ML estimates (not first-principles results).

- Zr8Zn3Ga4Au (No. 225): ML-r²SCAN Drude plasma energy ħΩ_p 2.25 eV
- junction between Zn0.3125Cd0.6875Se0.875Te0.125 and In0.0625Al0.875Ga0.0625As (substrate: InP(001)): ML-HSE06 with spin–orbit coupling (remark: this method failed a lab check) conduction band step from Zn0.3125Cd0.6875Se0.875Te0.125 to In0.0625Al0.875Ga0.0625As 0.67 eV
- a-B-Ca-Si-O-N (cation ratio B:Ca:Si = 47:29:24, N/(N+O) = 0.32): ML-r²SCAN+rVV10 (remark: a learned potential made the glass) density 2.53 g/cm³
- NaCu(IO3)3 (No. 2), at 300 K: ML-r²SCAN monoisotopic lattice thermal conductivity 1.54 W m-1 K-1
- MgNbMoO6 (No. 102): ML-r²SCAN+U G 98 GPa
- Sr5Rh2Sb (No. 119): ML-r²SCAN formation enthalpy -0.50 eV atom⁻¹
- PdCoO2 (01-12) (R-3m)/SrZnO2 (101) (Pnma): ML-r²SCAN+rVV10 with HSE06 band edges (remark: this method failed a lab check) electron injection barrier 2.18 eV
- Ba3CaGa3Ni8 (P4/mmm): ML-r²SCAN predicted E_g 0.00 eV